Approximate values from a learned model for known or invented materials.

The (001) surface plane of HgMgFeCr2PaO8 (space group No. 12) was studied in ML-RPBE, where its RPBE adsorption energy of CO equals -0.67 eV.

Within ML-r2SCAN, Ba2Al4ZnSi3 (space group No. 119) is found to have a bulk elastic modulus of 59 GPa.

Within an ML model of the study of adsorption in HSE06+D4 (starting from r2SCAN+rVV10's structures), the (001) surface plane of MgSiSn2Bi2P2S12 (space group No. 2) is found to have an energy change on sulfur adsorption using the HSE06 hybrid functional with Grimme's D4 dispersion of 0.78 eV.

a-Fe62Co20Y18 was studied in ML-r2SCAN (remark: a learned potential made the glass), where its energy of formation ΔEf equals 0.08 eV per atom.